Estimates, from a fitted model

Columns: ML-estimated atomic volume [Å³]; ML-estimated Debye θ [K]
Ba2Nb6Te2Se21 25.5, 201
Nd$_2$GeO$_4$(CO$_3$) 12.56, 421
NaRuHI$_3$O$_{10}$ [P-1] 14.27, 250
calcium bismuth lead nitride Ca$_3$Bi$_{0.56}$Pb$_{0.44}$N 23.4, 324
LiNiAlF6 [P-31c] 10.31, 555
Ag$_5$VSeO$_4$ [P4/nmm] 15.87, 206
Sr2CrO3FeP 14.65, 400
gallium bismuth bromide Ga$_3$Bi$_5$Br$_{12}$ 33.8, 121
La3Al5O12 12.21, 576
H$_6$Ir$_6$SNClO$_4$ 12.00, 255
KInS$_2$O$_6$ 15.31, 279
intermetallic Ti$_7$Ir 16.57, 333
Rb3NbC4O16 15.81, 247
mercury praseodymium selenide HgPr$_2$Se$_4$ 27.6, 186
strontium zinc iron fluoride SrZnFeF$_7$ 13.17, 362
C$_6$H$_4$Cl$_5$NOSe$_2$ 16.46, 178
barium europium zinc antimonide BaEuZnSb$_2$ 32.0, 192
RbLaCoC$_6$N$_6$ 18.98, 252
intermetallic Eu$_2$Ga$_3$Rh 20.6, 214
Ta$_{2}$TiRbO$_{7}$ 14.41, 375
SiH16I4C4N2O2 14.12, 184
CsLi$_2$H$_3$O$_{12}$S$_3$ 13.26, 304
PbRuC$_2$BrO$_{13}$ 17.35, 210
cesium copper telluride CsCuTe 34.0, 174
barium calcium germanide Ba$_{10}$CaGe$_{12}$ 31.6, 203
intermetallic Gd$_2$Ga$_{10}$Ir 18.33, 282
lithium chromium molybdenum sulfide LiCrMo$_2$S$_8$ 19.73, 292
SmHSeO$_5$ 12.40, 356
NaH$_6$CS$_2$BrN$_2$ 14.46, 234
Ca$_2$Cu$_3$(ClO$_2$)$_2$ 15.77, 321
ClMoO5SbTe 17.02, 250
Ni(GaH$_4$)$_2$ 10.97, 283